Estimated by a model fitted to DFT

Crystal; System; Functional; Remark; Result
m-HfO2; C atom at an interstitial site beside Lu substituting for Hf; surrogate HSE06; shallow levels aren't counted; transition level above valence band (-2/-3) 3.91 eV
4H-SiC; defect pair of a Si vacancy and vanadium in an interstitial position; surrogate HSE; shallow levels aren't counted; donor level (+/0) above Ev 1.39 eV